{"formula": "Si0.53La0.32Ti0.08Sr0.07O1.77 glass", "xc": "ML-r2SCAN", "remark": "a learned potential made the glass", "formation energy [eV/atom]": -3.27}
{"formula": "tetragonal ScNbZn6", "sg": "P4/mmm", "xc": "ML-r2SCAN", "energy of formation [eV per atom]": -0.21}
{"formula": "Lu2OF4", "sg": "P42/m", "case": "F on Lu's site, in the growth that favours it most", "xc": "ML-r²SCAN+rVV10 with HSE06 band edges", "remark": "further charges may be stable", "formation energy with Fermi level in mid gap [eV]": 1.74}
{"formula": "hexagonal Ti5Ge3Se", "sg": "P63/mcm", "xc": "ML-r2SCAN", "mean linear thermal expansion at 300 K [ppm/K]": 10.1}
{"formula": "SrCa2Au3", "sg": "P4/mmm", "xc": "ML-r2SCAN", "estimated band gap [eV]": 0.00}
{"formula": "BaS(100) (Fm-3m)/GaN(111)A (F-43m) heterostructure", "xc": "ML-r²SCAN+rVV10 with HSE06 band edges", "valence offset (film less substrate) [eV]": -0.10}
{"formula": "monoclinic NiAuTe", "sg": "P21/m", "case": "Au_Ni–Ni_Au double antisite, charge: 0", "xc": "ML-r2SCAN", "energy to exchange two nearby atoms [eV]": 0.79}
{"formula": "orthorhombic Ta2Co3Ir3", "sg": "Pmmm", "xc": "ML-r2SCAN", "bulk modulus [GPa]": 267}